Learned estimates of DFT results for materials that may not exist (not first-principles results)

With an ML model of a dielectric-dependent hybrid + SOC, we obtain for the SrTiO₃/LaAl₀.₅Lu₀.₅O₃ interface, strained to K₀.₅Ag₀.₅TaO₃ (001) (remark: this method failed a lab check) a band offset CBM(LaAl₀.₅Lu₀.₅O₃) − CBM(SrTiO₃) of 3.1 eV.